Machine-learning estimates for real and hypothetical materials.

ML-r²SCAN+rVV10 gives RhSi(100) (P2_13) on top of Pb2ZrTiO6(110) (I4mm) [perovskite (100)] (remark: this method failed a lab check) a work of separation of 1.47 J/m^2.
ML-r²SCAN+rVV10 with HSE06 band edges gives the NaBr(100) (Fm-3m)/ZnAl2Te4(100) (I-4) interface a valence band discontinuity ΔEv (positive if higher in NaBr) of -0.59 eV.